# Predictions of a model fitted to DFT (not first-principles results)

Pb₃(PO₃)₂N₂ (C2/c, No. 15) by ML-DFT (r2SCAN) => bulk modulus −V(∂P/∂V) 53 GPa
Ca5Mn5Cr9O26 (Cc) by ML-r2SCAN+U => bulk modulus −V(∂P/∂V) 165 GPa
AgPdGa (F-43m) by ML-DFT (r2SCAN) => bulk modulus −V(∂P/∂V) 115 GPa
YCo₂Mo₃ (P4/mmm, No. 123) by ML-DFT (r2SCAN) => bulk modulus −V(∂P/∂V) 155 GPa
La₃Zn₂Cd₃Ga (C2, No. 5) by ML-DFT (r2SCAN) => bulk modulus −V(∂P/∂V) 55 GPa
Sc₅LaAs₆ (C2/m, No. 12) by ML-DFT (r2SCAN) => bulk modulus −V(∂P/∂V) 87 GPa
CoSi₈Sn₄Ir₃ (P3̄m1, No. 164) by ML-DFT (r2SCAN) => bulk modulus −V(∂P/∂V) 128 GPa
ZnBeSi₂P₄ (I4̄, No. 82) by ML-DFT (r2SCAN) => bulk modulus −V(∂P/∂V) 96 GPa
Ca₄La₄Te₄P₃Pt (P4mm, No. 99) by ML-r2SCAN+rVV10 => bulk modulus −V(∂P/∂V) 59 GPa
AgAu₈Ge₂ (C2/m, No. 12) by ML-DFT (r2SCAN) => bulk modulus −V(∂P/∂V) 114 GPa
La₂CsAlTe₅ (Cmc2₁, No. 36) by ML-DFT (r2SCAN) => bulk modulus −V(∂P/∂V) 28 GPa
MnC₁₂N₄H₈Te₂Cl₂ (P1̄, No. 2) by ML-r2SCAN+rVV10 => bulk modulus −V(∂P/∂V) 13 GPa